# Neural-network predictions for materials that may not exist (not simulated directly)

Calculations on SnO monolayer/RuAl(110) with ML-r2SCAN+rVV10 yield a unrelaxed work of separation of 2.01 J/m². With ML-r²SCAN, we obtain for amorphous Si49Li12Se39 (remark: a learned potential made the glass) a static dielectric constant of 10.0. Calculations on the (201) surface plane of Zn2PH [Pnma] with ML-r²SCAN yield a surface energy of 0.40 J/m2. With ML-r2SCAN+rVV10, we obtain for Mg5CdGa2Se5S4 [P-1] an electron effective mass of 0.255 m_e. Calculations on Cmcm AgCuS(010) on P-421m BaS3(100) with ML-r2SCAN+rVV10 with HSE06 band edges yield a valence offset (film less substrate) of 0.86 eV. With ML-r2SCAN with HSE06 band edges, we obtain for the Ti3AlC2–3C-SiC(001) interface (remark: this method failed a lab check) an electron barrier of 0.22 eV. With ML-r²SCAN, we obtain for Zr6MgAl5 [Cmmm] a predicted band gap of 0.00 eV. With ML-r²SCAN, we obtain for Cu2AuIn [Pmmn] a shear modulus of 29.1 GPa. Calculations on the (110) surface plane of SrZn26S27 [F-43m] with ML-r²SCAN yield an ionization potential of 6.21 eV. Calculations on a BaHBr(001) (P4/nmm)/Ga4GeO8(001) (C2/m) junction with ML-r2SCAN+rVV10 (remark: this method failed a lab check) yield a work of separation of 0.44 J/m². Calculations on the SrCaGe(001) (Pnma)/SrGeTeO6(0001) (P312) interface with ML-r2SCAN+rVV10 with HSE06 band edges yield a valence offset (film less substrate) of 4.95 eV. Calculations on YCrO3 [P-62m] (at a temperature of 300 K) with ML-r2SCAN+U yield an isotopically pure lattice thermal conductivity of 8.2 W/(m K). Calculations on La3Ni2In3 [C2/m] with ML-r²SCAN yield a plasma frequency of 2.91 eV. Calculations on substitutional iron on the hydrogen site in C14H10N4O3 [P-1] with ML-HSE (remark: further charges may be stable) yield a transition level above valence band (+1/0) of 1.23 eV. With ML-r²SCAN, we obtain for the Ti(Ca) alloy at 400 K a free energy of segregation to grain boundaries of -0.36 eV. Calculations on Mg2Mn(CO2)3 [C2/m] with ML-r²SCAN yield a shear modulus of 49 GPa. Calculations on non-crystalline Al–Ge–As–S (4 at.% Al, 61 at.% Ge, 16 at.% As and 19 at.% S) with ML-r2SCAN with HSE06's shift (remark: a learned potential made the glass; this method failed a lab check) yield a predicted Tauc gap of 0.58 eV. Calculations on MgZrS3 [R-3] with ML-HSE yield a static dielectric constant of 19.7. Calculations on substitutional platinum on the boron site in MnSiB [I4mm] with ML-r2SCAN with HSE06 band edges (remark: further charges may be stable) yield a transition level above valence band (+1/0) of 0.77 eV. With ML-r2SCAN with HSE06 band edges, we obtain for substitutional rhodium on the zinc site in ZnBeSe2 [I-42d] (remark: further charges may be stable) a transition level above valence band (0/-1) of 1.91 eV. Calculations on Bi2MoO6 [P-1] with ML-r²SCAN yield a bulk modulus of 59 GPa. With ML-r2SCAN with hybrid band edges, after melting in r2SCAN, we obtain for the Ba0.6Hf0.4O1.4/InGaAs2 insulator-semiconductor interface (remark: this method failed a lab check) an electron barrier of 2.47 eV. Calculations on Nb2Ga2GeSi [Pmma] with ML-r²SCAN yield a plasma energy in r2SCAN of 3.18 eV. Calculations on the (10-12) surface plane of Y2NiAl3 [P6_3/mmc] with ML-r2SCAN+rVV10 yield a work function of 3.33 eV. With ML-HSE06 + SOC, we obtain for an In0.5Al0.5As0.5625P0.4375/Zn0.375Mg0.625Se heterostructure, (001) orientation, at the in-plane lattice constant of InP (remark: this method failed a lab check) a hole barrier from the first layer into the second of 1.06 eV. With ML-r2SCAN+rVV10, we obtain for SnS2 monolayer/Ni(111) a unrelaxed work of separation of 2.83 J/m². Calculations on non-crystalline Ge–As–Te–Se (14 at.% Ge, 29 at.% As, 16 at.% Te and 41 at.% Se) with ML-r2SCAN+D3 (remark: a learned potential made the glass) yield a formation energy of -0.03 eV/atom. With ML-r2SCAN+rVV10, we obtain for non-crystalline Li–Te–Se–S (31 at.% Li, 28 at.% Te, 28 at.% Se and 13 at.% S) (remark: a learned potential made the glass) a formation energy of -0.39 eV/atom. Calculations on Ta7V7Fe8H6O50 [Cc] with ML-r²SCAN yield a static dielectric constant of 19.5. Calculations on C(0001) (P6_3/mmc) deposited on K2Se3(100) (Cmc2_1), fit 2 with ML-r2SCAN+rVV10 with HSE06 band edges (remark: this method failed a lab check) yield an electron barrier of 0.40 eV. Calculations on the (104) surface of Nb3Ru4Zn [P4/mmm] with ML-RPBE yield an adsorption energy of H by RPBE of -0.75 eV. Calculations on an Ir(001)/MgWO4(−111) stack with ML-r2SCAN+rVV10 (remark: this method failed a lab check) yield a work of separation of 1.17 J/m².